Calculated results with some random noise added

formula & space group & case & method & remark & result \\
\hline
alpha-quartz SiO2 & P3221 & As_Si substitution next to magnesium replacing a silicon atom & approximate HSE06 & - & position of the 0/-1 level above the VBM 2.1 eV \\
4H-SiC & P63mc & vacancy on the carbon site beside a magnesium atom occupying a silicon site & approximate HSE06 & - & transition level for +1/0 relative to the VBM 0.44 eV \\
C-type Y2O3 & - & substitutional F on the O site adjacent to a single H interstitial & approximate HSE06 & - & 0/-1 thermodynamic level (from VBM) 5.43 eV \\
α-quartz GeO2 & P3121 & Ge vacancy & approximate HSE06 & v_Ge(-4) may not be converged; v_Ge can rearrange into a lower defect & position of the -2/-4 level above the VBM 4.87 eV \\
monoclinic HfO2 & - & Cu_i defect adjacent to substitutional Si on the Hf site & approximate HSE06 & - & location of ε(0/-1) above the valence band edge 4.25 eV \\
sinoite (Si2N2O) & - & O at a N site & approximate HSE06 & some electrons of O_N(-3) may be the host's own & -1/-3 thermodynamic level (from VBM) 6.17 eV \\
wurtzite ZnO & - & single Cu atom replacing Zn next to the Zn vacancy & approximate HSE06 & - & (-1/-2) level measured from the valence band maximum 1.98 eV \\
wurtzite AlN & P63mc & Be_Al-V_N pair & approximate HSE06 & at or just beyond a band edge in HSE06 & location of ε(-1/-2) above the valence band edge 5.88 eV \\